# Learned estimates of DFT results (not calculations)

We ran ML-r²SCAN on a-HfO₂ covered by largely disordered SrBa, interfacial oxygen 7 nm⁻² (remark: a learned potential made the glass) and found that its W_sep (unrelaxed) is 3.11 J/m^2.
When a dilute Mn solute in W (Im3̄m, No. 229) is calculated with ML-r²SCAN, the solution energy referenced to the solute's elemental chemical potential is 0.63 eV.
We ran ML-r²SCAN on NaBaScF₆ (P3̄1c, No. 163) and found that its ΔEf is -3.92 eV per atom.
We ran ML-r2SCAN with HSE06 band edges on TiB₂ on top of Si (001) (remark: this method failed a lab check) and found that its n-type Schottky barrier is 0.42 eV.
When Mg3Te4O11 (P-1) is calculated with ML-r2SCAN, quasi-harmonic to first order, the average linear CTE at 300 K (r2SCAN) is 10.6 ppm/K.
When Al8Si7O25(AsO3) (P1) is calculated with ML-HSE06, the predicted band-gap energy is 2.65 eV.
We ran ML-r²SCAN on the (211) surface of YCrC₄ (Pbam, No. 55) and found that its specific surface energy is 1.50 J/m^2.
We ran ML-HSE06 on La₄As₃P (Cmmm, No. 65) and found that its predicted band-gap energy is 0.00 eV.
We ran ML-r²SCAN on ZnCd₂Se₃ (Imm2, No. 44) (temperature: 300) and found that its mean κ_lat at 300 K with no phonon–isotope scattering (r2SCAN phonon BTE) is 6.0 W m⁻¹ K⁻¹.
When a β-Al₁.₅Ga₀.₅O₃/β-Ga₂O₃ heterostructure, pseudomorphic on β-AlGaO₃(2̄01) is calculated with an ML model of a dielectric-dependent hybrid + spin-orbit coupling (remark: this method failed a lab check), the conduction band offset of β-Ga₂O₃ with respect to β-Al₁.₅Ga₀.₅O₃ is -1.29 eV.
When AuGa₂ on top of ZnO (0001̄) is calculated with ML-r2SCAN with HSE06 band edges (remark: this method failed a lab check), the n-type Schottky barrier is 0.01 eV.
We ran ML-r2SCAN+rVV10 on non-crystalline Ga₀.₄₈Ba₀.₃₁Zr₀.₂₁O₁.₁₁N₀.₂₃ (remark: a learned potential made the glass) and found that its density (d) is 5.26 g/cm³.
When the Se impurity in Ti at T = 500 K is calculated with ML-r²SCAN, the GB segregation free energy is -0.60 eV.
We ran ML-HSE06 on Mg_{La} in La₃BeAlS₇ (P6₃, No. 173) (remark: further charges may be stable) and found that its ε(-1/0) − Ev is 0.51 eV.
We ran ML-r2SCAN with HSE06 band edges on N_{O} in Mg₃ZnO₄ (Pmmm, No. 47) (remark: further charges may be stable) and found that its ε(0/+1) − Ev is 0.92 eV.
When W2B on 4H-SiC(000-1) is calculated with ML-r2SCAN with HSE06 band edges (remark: this method failed a lab check), the n-type Schottky barrier is 1.34 eV.
When the (110) surface of KInTe₂ (I4/mcm, No. 140) is calculated with ML-r2SCAN+rVV10, the ionisation energy is 3.58 eV.
We ran ML-r²SCAN on Pd₆Au₂Sn (C2/m, No. 12) and found that its Drude plasma frequency is 4.63 eV.
We ran ML-r²SCAN on the (001) surface of CaSrGe₃ (Cmcm, No. 63) and found that its H adsorption energy (r2SCAN) is -0.23 eV.
We ran ML-r2SCAN+rVV10 on ZnMoO₄ (C2/c, No. 15) and found that its hole effective mass is 2.21 m_e.
When the (01-13) surface of Ca2Au4GaAl (P-3m1) is calculated with ML-r²SCAN, the specific surface energy is 0.91 J/m^2.
We ran ML-HSE06 + spin-orbit coupling on an In₀.₂₅Al₀.₃₁₂₅Ga₀.₄₃₇₅N/Al₀.₃₇₅Ga₀.₆₂₅N heterostructure, pseudomorphic on Al₀.₅₆₂₅Ga₀.₄₃₇₅N(0001) (remark: this method failed a lab check) and found that its conduction band offset of Al₀.₃₇₅Ga₀.₆₂₅N with respect to In₀.₂₅Al₀.₃₁₂₅Ga₀.₄₃₇₅N is 0.81 eV.
When MgMn4Zn7Rh5 (P4mm) is calculated with ML-r²SCAN, the Drude plasma frequency is 3.49 eV.
We ran ML-r²SCAN on a-Al₂O₃ covered by Al₃Sb, interfacial oxygen 4.5 nm⁻² (remark: a learned potential made the glass; this method failed a lab check) and found that its WF_eff is 3.63 eV.